Estimates, from a fitted model

compound | ML-estimated band gap [electron-volts]
AsCd₂I₂: 2.00
LiIn₂BrSe₃: 2.15
CrSb2CF14: 3.77
Ga₀.₀₀₁TeGe₀.₉₉₉: 0.62
MnPbN2: 0.56
Cu₃Na₀.₉₂Li₀.₀₈Sn₂O₆ (No. 15): 2.23
ZnMgGeSe₄: 2.27
Na₃Sm₆ClO₁₀ (No. 160): 4.68
Bi2Te1.74S0.01Se1.19: 0.25
Ag2HgSnS4: 1.38
Li₂NaFeO₃: 2.55
Ba2Sc0.25Cr0.75RuO6: 0.66
SnPrCuSe₃: 1.14
Al₀.₈₅Ga₀.₁₅As₀.₉Sb₀.₁: 1.90
K2Mg0.02Cd0.98Ge: 0.75
KGa₃P₂Se₂: 2.16
VMg₂RuO₆: 1.51
K₂CaV₄O₁₂: 2.87
TlScP2S6: 2.35
Cu2HgSn0.17Ge0.83S4: 1.32
Cd₀.₆₄Zn₀.₃₆Se: 1.99
Ge₀.₉₇Si₀.₀₃Se: 1.21
Na0.9Ag0.1BiO3 (R-3): 2.12
Li₀.₈₆Ag₀.₁₄GaSe₂ (No. 122): 2.68
Cd₀.₉Mg₀.₁V₂O₄: 1.48
NbCSe2O7: 3.69
Cu₀.₅GePb₁.₇₅S₃.₆O₀.₄: 1.63
Rb2SiTeO6 (R3): 4.27
EuZnGeTe₄: 1.16
YbF₂: 2.92
Na₂HfCdS₄: 2.88
TlCl₃: 3.41